These calculated values have been blurred a little, so none is exact

ferroelectric orthorhombic HfO2, Mg on Hf's site by approximate HSE06 (remark: the host may rearrange around Mg_Hf(+1); the host may rearrange around Mg_Hf(0)) -> transition level above valence band (+1/0) 0.97 eV